Estimates for ideal, clean interfaces

cubic Co2MnSi (110)/hexagonal CuScO2 (11-20) interface by surrogate r²SCAN+rVV10 (remark: this method failed a lab check: work of separation) => work of separation W_sep 1.48 J m-2
tetragonal Cu2WS4 (001)/cubic SrO (100) interface by surrogate r²SCAN+rVV10 => work of separation W_sep 0.43 J m-2
cubic Fe (111)/L12 VRh3 (111) interface by surrogate r²SCAN+rVV10 => work of separation W_sep 4.28 J m-2
β-Co (111)/rock-salt NbN (100) interface by surrogate r²SCAN+rVV10 => work of separation W_sep 2.87 J m-2
orthorhombic InS (100)/cubic Rb2Se (110) interface by surrogate r²SCAN+rVV10 => work of separation W_sep 0.51 J m-2
tetragonal TiSb2 (101)/trigonal Mg3Sb2 (10-11) interface by surrogate r²SCAN+rVV10 (remark: this method failed a lab check: work of separation) => work of separation W_sep 0.85 J m-2
I4/m Nb5Te4(100) on Pnma MoGe2(101) by surrogate r²SCAN+rVV10 => work of separation W_sep 0.93 J m-2
antifluorite Ir2P (110)/orthorhombic Nb2B3 (010) interface by surrogate r²SCAN+rVV10 => work of separation W_sep 4.48 J m-2
MAX-phase V2GaC (0001)/tetragonal Y2BiO2 (001) interface by surrogate r²SCAN+rVV10 => work of separation W_sep 2.99 J m-2
ferroelectric orthorhombic HfO2 (100)/cubic KCl (100) interface by surrogate r²SCAN+rVV10 => work of separation W_sep 0.45 J m-2
I4/m Ta4N5(001) on Fm-3m Rh(111) by surrogate r²SCAN+rVV10 => work of separation W_sep 3.77 J m-2
Fd-3m LaRu2(110) on Pm-3m NdCd(110) by surrogate r²SCAN+rVV10 => work of separation W_sep 3.15 J m-2
cubic Ir (111)/rhombohedral MgB9N (0001) interface by surrogate r²SCAN+rVV10 (remark: this method failed a lab check: work of separation) => work of separation W_sep 5.21 J m-2
cubic Mo3Ge (100)/body-centered tetragonal Pa (110) interface by surrogate r²SCAN+rVV10 => work of separation W_sep 4.33 J m-2
orthorhombic TiSi (001)/orthorhombic Rb2PtS2 (011) interface by surrogate r²SCAN+rVV10 (remark: this method failed a lab check: work of separation) => work of separation W_sep 0.69 J m-2
rhombohedral Ni3Se2 (10-11)/cubic ScSb (100) interface by surrogate r²SCAN+rVV10 => work of separation W_sep 1.37 J m-2
trigonal Ti6O (10-10)/cubic LaH2 (111) interface by surrogate r²SCAN+rVV10 => work of separation W_sep 2.21 J m-2
rhombohedral NiS (11-20)/tetragonal ScPO4 (100) interface by surrogate r²SCAN+rVV10 (remark: this method failed a lab check: work of separation) => work of separation W_sep 0.35 J m-2
R-3m NaHoS2(10-14) on F-43m AlP(110) by surrogate r²SCAN+rVV10 => work of separation W_sep 0.81 J m-2
Pm-3m HfIr3(111) on Pnma Pd3B(010) by surrogate r²SCAN+rVV10 => work of separation W_sep 3.48 J m-2
P63/mmc Zr3Al3C5(0001) on Pm-3m LaZn(111) by surrogate r²SCAN+rVV10 => work of separation W_sep 2.36 J m-2
CaCu5-type YCo5 (0001)/body-centered cubic V (110) interface by surrogate r²SCAN+rVV10 => work of separation W_sep 5.23 J m-2
pyrochlore Bi2Ir2O7 (110)/cubic BaF2 (110) interface by surrogate r²SCAN+rVV10 (remark: this method failed a lab check: work of separation) => work of separation W_sep 0.78 J m-2
hexagonal TaS2 (0001)/4H-CdBr2 (0001) interface by surrogate r²SCAN+rVV10 (remark: this method failed a lab check: work of separation) => work of separation W_sep 0.21 J m-2
hexagonal Mo2GaC (0001)/tetragonal Ta2Si (101) interface by surrogate r²SCAN+rVV10 => work of separation W_sep 4.88 J m-2
orthorhombic ZrPtGe (101)/monoclinic HgCdO2 (11-1) interface by surrogate r²SCAN+rVV10 (remark: this method failed a lab check: work of separation) => work of separation W_sep 2.82 J m-2
orthorhombic KCuO2 (010)/orthorhombic BeSiN2 (100) interface by surrogate r²SCAN+rVV10 => work of separation W_sep 0.49 J m-2
monoclinic MgWO4 (010)/SiO2 (100) [I-42d] interface by surrogate r²SCAN+rVV10 => work of separation W_sep 1.43 J m-2
hexagonal Ti2AlC (0001)/tetragonal CoPt (001) interface by surrogate r²SCAN+rVV10 => work of separation W_sep 5.44 J m-2
rhombohedral NiBr2 (0001)/cubic GeTe (111) interface by surrogate r²SCAN+rVV10 => work of separation W_sep 0.24 J m-2
hexagonal Mg (10-10)/tetragonal Ni2B (101) interface by surrogate r²SCAN+rVV10 => work of separation W_sep 2.98 J m-2
cubic InAs (100)/cubic GaP (100) interface by surrogate r²SCAN+rVV10 => work of separation W_sep 2.05 J m-2